These calculated values have been blurred a little, so none is exact

- o-HfO2 (Pca21), Y substituting for Hf immediately neighbouring a single Y atom replacing Hf: approximate HSE06 (remark: the host may rearrange around Y_Hf–Y_Hf(+1); the host may rearrange around Y_Hf(+1)) binding energy of the pair in charge state +1 0.77 eV
- β-Ga2O3, nearest-neighbour pair of a single N atom replacing O and the Ga vacancy: approximate HSE06 (remark: N_O–v_Ga can rearrange into a lower defect; v_Ga(+1) can rearrange into a lower defect; the host may rearrange around v_Ga(+1); v_Ga can rearrange into a lower defect) charge-conserving binding energy for N_O(+2) + v_Ga(+1) → N_O–v_Ga(+3) 5.94 eV
- α-Al2O3, one Ti atom in place of a host Al atom directly beside La occupying one Al site: approximate HSE06 fixed-charge binding energy for La_Al(0) + Ti_Al(0) → La_Al–Ti_Al(0) 0.18 eV
- wurtzite AlN, nearest-neighbor pair of a N vacancy and a S_N substitution: approximate HSE06 fixed-charge binding energy for S_N(+1) + v_N(+1) → S_N–v_N(+2) -0.49 eV
- 4H-SiC, S_C substitutional defect adjacent to S substituting for C: approximate HSE06 binding energy (attraction positive) for S_C(0) + S_C(+1) → S_C–S_C(+1) 0.05 eV
- HfZrO4 (Pc), La on Hf's site next to Sc on Hf's site, an ordered alloy: approximate HSE06 (remark: the host may rearrange around La_Hf–Sc_Hf(0)) energy lowering upon pairing, La_Hf(0) + Sc_Hf(0) → La_Hf–Sc_Hf(0) 1.1 eV
- wurtzite GaN, 1NN complex of C at a site normally held by Ga with a single Mg atom replacing Ga: approximate HSE06 reaction energy gain for C_Ga(+2) + Mg_Ga(-1) → C_Ga–Mg_Ga(+1) 1.45 eV
- monoclinic ZrO2, Al on Zr's site next to N on O's site: approximate HSE06 binding energy associated with Al_Zr(-1) + N_O(+4) → Al_Zr–N_O(+3) 2.47 eV
- zinc-blende GaAs, substitutional Zn on the Ga sublattice beside Te at an As site: approximate HSE06 binding energy in the neutral charge state 2.4 eV